Estimated by a model fitted to DFT

trigonal PtSe₂(0001)/hexagonal LiO(101̄0) stack; ML-estimated r²SCAN+rVV10 (remark: this method failed a lab check: work of separation); work of separation: 0.29 J/m²
cubic Ti₂C(100)/cubic HoTe(100) stack; ML-estimated r²SCAN+rVV10; work of separation: 1.75 J/m²
trigonal SiO₂(011̄1)/orthorhombic Sn₂S₃(001) stack; ML-estimated r²SCAN+rVV10; work of separation: 0.7 J/m²
α-W(111)/MAX-phase Zr₂InN(0001) stack; ML-estimated r²SCAN+rVV10; work of separation: 4.11 J/m²
hexagonal Co(0001)/orthorhombic BaCO₃(100) stack; ML-estimated r²SCAN+rVV10 (remark: this method failed a lab check: work of separation); work of separation: 0.51 J/m²
P63/mmc Tl(0001) on P6/mmm BaAg5(0001); ML-estimated r²SCAN+rVV10; work of separation: 1.38 J/m²
WC-type ZrTe(112̄0)/cubic K₂PdCl₆(111) stack; ML-estimated r²SCAN+rVV10 (remark: this method failed a lab check: work of separation); work of separation: 1.8 J/m²
hexagonal Pt₂Ge(101̄1)/Ruddlesden-Popper Ba₂ZrS₄(001) stack; ML-estimated r²SCAN+rVV10 (remark: this method failed a lab check: work of separation); work of separation: 1.1 J/m²
enargite Cu₃AsS₄(010)/orthorhombic LaOS(110) stack; ML-estimated r²SCAN+rVV10; work of separation: 0.81 J/m²
stannite Ag₂ZnSnS₄(001)/cubic KMgF₃(100) stack; ML-estimated r²SCAN+rVV10; work of separation: 0.47 J/m²
cubic TiW(110) [bcc (110)]/monoclinic InTaO₄(110) stack; ML-estimated r²SCAN+rVV10 (remark: this method failed a lab check: work of separation); work of separation: 2.55 J/m²
tetragonal SnF₄(001)/cubic SnTe(100) stack; ML-estimated r²SCAN+rVV10; work of separation: 0.29 J/m²
P6/mmm YCu5(0001) on F-43m InP(100); ML-estimated r²SCAN+rVV10 (remark: this method failed a lab check: work of separation); work of separation: 2.63 J/m²
cubic Mo₃Ga(110)/fcc Cu(110) stack; ML-estimated r²SCAN+rVV10; work of separation: 4.1 J/m²
R-3m PtCoO2(0001) on Fddd TiSi2(111); ML-estimated r²SCAN+rVV10; work of separation: 5.38 J/m²
trigonal TiTe₂(0001)/cubic KBr(100) stack; ML-estimated r²SCAN+rVV10 (remark: this method failed a lab check: work of separation); work of separation: 0.2 J/m²
fcc Au(111)/hexagonal LaGa₂(101̄1) stack; ML-estimated r²SCAN+rVV10; work of separation: 2.26 J/m²
D03 Fe₃Al(110)/pyrite-type PtAs₂(110) stack; ML-estimated r²SCAN+rVV10 (remark: this method failed a lab check: work of separation); work of separation: 3.22 J/m²
cubic HfN(100)/body-centered tetragonal In(110) stack; ML-estimated r²SCAN+rVV10; work of separation: 1.39 J/m²
P4/mbm Hf3Si2(110) on R3m InSe(0001); ML-estimated r²SCAN+rVV10 (remark: this method failed a lab check: work of separation); work of separation: 2.66 J/m²
Fm-3m Co2FeSi(110) on F-43m CdS(110); ML-estimated r²SCAN+rVV10 (remark: this method failed a lab check: work of separation); work of separation: 1.7 J/m²
hexagonal WC(101̄1)/L10 NbIr(110) stack; ML-estimated r²SCAN+rVV10; work of separation: 5.36 J/m²
cubic ScPt₃(111)/cubic ZrMo₂(111) stack; ML-estimated r²SCAN+rVV10; work of separation: 4.99 J/m²
hexagonal NbN(101̄1)/α-Pt₂Si(112) stack; ML-estimated r²SCAN+rVV10; work of separation: 3.54 J/m²
bcc V(110)/cubic TaN(100) stack; ML-estimated r²SCAN+rVV10; work of separation: 4.08 J/m²
tetragonal Ca₄As₂O(001)/orthorhombic BaH₂(011) stack; ML-estimated r²SCAN+rVV10; work of separation: 0.76 J/m²
Cr(110) on C(110) (diamond structure); ML-estimated r²SCAN+rVV10 (remark: this method failed its lab check); work of separation: 5.85 J/m²
Al(001) on LaPO4(010) (monazite structure); ML-estimated r²SCAN+rVV10 (remark: this method failed a lab check: a work of adhesion's change between two substrates); work of separation: 0.48 J/m²
bcc Nb(110)/cubic GeTe(111) stack; ML-estimated r²SCAN+rVV10 (remark: this method failed a lab check: work of separation); work of separation: 2.73 J/m²
P63/mmc Pt2Si3(0001) on P-3m1 Nd2O3(01-11); ML-estimated r²SCAN+rVV10 (remark: this method failed a lab check: work of separation); work of separation: 1.82 J/m²
P21/c MoO2(10-1) on P6222 TaGe2(10-11); ML-estimated r²SCAN+rVV10; work of separation: 1.62 J/m²
Im-3m Mo(100) on I4/mcm W2B(001); ML-estimated r²SCAN+rVV10; work of separation: 5.58 J/m²